Output of a DFT surrogate for materials that may not exist (not calculations):

crystal  method  remark  estimated Tauc bandgap Eg [eV]
45.1TiO₂·39.3HfO₂·15.6Al₂O₃ glass  ML-r2SCAN with HSE06's shift  a learned potential made the glass; this method failed a lab check  4.25
Hf₀.₉La₀.₁O₀.₅₆₆N₀.₉₂₃ glass  ML-r2SCAN with HSE06's shift  a learned potential made the glass; this method failed a lab check  3.02
Ge₃₄Sb₄Se₁₁S₅₁ glass  ML-r2SCAN with HSE06's shift  a learned potential made the glass; this method failed a lab check  1.88
Ge₁₂Sb₂₀Se₆₈ glass  ML-r2SCAN with HSE06's shift  a learned potential made the glass; this method failed a lab check  1.54
amorphous Si85Li15 oxide  ML-r2SCAN with HSE06's shift  a learned potential made the glass; this method failed a lab check  7.41
amorphous Si40B34Hf26 oxide  ML-r2SCAN with HSE06's shift  a learned potential made the glass; this method failed a lab check  6.32
amorphous Zn72B16Hf6Ca6 oxide  ML-r2SCAN with HSE06's shift  a learned potential made the glass; this method failed a lab check  3.08
As₁₄Sb₅₆Te₁₅S₁₅ glass  ML-r2SCAN with HSE06's shift  a learned potential made the glass; this method failed a lab check  0.36
amorphous Zr50Te28Ti22 oxide  ML-r2SCAN with HSE06's shift  a learned potential made the glass; this method failed a lab check  3.96
amorphous Ti40Te60  ML-r2SCAN with HSE06's shift  a learned potential made the glass; this method failed a lab check  1.41
amorphous Zr47Ta21In21Hf11 oxynitride with 38% N  ML-r2SCAN with HSE06's shift  a learned potential made the glass; this method failed a lab check  3.14
Al₀.₈₃Sr₀.₁Ge₀.₀₇O₀.₈₃₈N₀.₄₃₂ glass  ML-r2SCAN with HSE06's shift  a learned potential made the glass; this method failed a lab check  4.25
Al₀.₉₁Mg₀.₀₉O₀.₅₈₂N₀.₅₈₂ glass  ML-r2SCAN with HSE06's shift  a learned potential made the glass; this method failed a lab check  4.03
63.9HfO₂·10.8Al₂O₃·9.6Ta₂O₅·15.7SiO₂ glass  ML-r2SCAN with HSE06's shift  a learned potential made the glass; this method failed a lab check  5.14
41ZrO₂·23GeO₂·21SiO₂·15CaO glass  ML-r2SCAN with HSE06's shift  a learned potential made the glass; this method failed a lab check  5.47
amorphous Hf45S29Nb26  ML-r2SCAN with HSE06's shift  a learned potential made the glass; this method failed a lab check  2.91
amorphous Si54Ca37La9 oxide  ML-r2SCAN with HSE06's shift  a learned potential made the glass; this method failed a lab check  6.47
43.1Al₂O₃·40.4La₂O₃·16.5PbO glass  ML-r2SCAN with HSE06's shift  a learned potential made the glass; this method failed a lab check  4.30
La₂₅Sb₁₇Se₅₈ glass  ML-r2SCAN with HSE06's shift  a learned potential made the glass; this method failed a lab check  1.81
Si₀.₆La₀.₂₄Al₀.₁₆O₁.₀₃₅N₀.₅₁ glass  ML-r2SCAN with HSE06's shift  a learned potential made the glass; this method failed a lab check  4.89
Ge₂₆Te₄₃Se₃₁ glass  ML-r2SCAN with HSE06's shift  a learned potential made the glass; this method failed a lab check  0.89
70.1SiO₂·19.5Y₂O₃·10.4Al₂O₃ glass  ML-r2SCAN with HSE06's shift  a learned potential made the glass; this method failed a lab check  6.48
Ge₁₀Sb₁₂Te₂₅Se₅₃ glass  ML-r2SCAN with HSE06's shift  a learned potential made the glass; this method failed a lab check  1.12
amorphous La61Mo24Al15 oxide  ML-r2SCAN with HSE06's shift  a learned potential made the glass; this method failed a lab check  4.16